Surrogate-model predictions

crystal & functional & remark & work of separation [J/m²] \\
\hline
FeCo (110)/niobium-germanium (100) & estimated r²SCAN+rVV10 & - & 4.15 \\
Pm-3m FeNi3(111) on Fm-3m ThP(100) & estimated r²SCAN+rVV10 & - & 2.94 \\
CaAg (111)/zirconium diboride (10-11) & estimated r²SCAN+rVV10 & - & 1.96 \\
Pm-3m FeCo(110) on Cmme Pb2OClF(010) & estimated r²SCAN+rVV10 & this method failed a lab check: work of separation & 0.73 \\
P63/mmc Cd(0001) on P63/mmc Pm(0001) & estimated r²SCAN+rVV10 & - & 1.82 \\
scandium(III) sulfide (001)/titanium dioxide (101) [I41/amd] & estimated r²SCAN+rVV10 & - & 1.13 \\
Fm-3m Ag(100) on R-3m CuFeO2(01-12) & estimated r²SCAN+rVV10 & this method failed a lab check: work of separation & 1.14 \\
palladium ditelluride (0001)/Ge4As2Te7 (0001) & estimated r²SCAN+rVV10 & this method failed a lab check: work of separation & 0.5 \\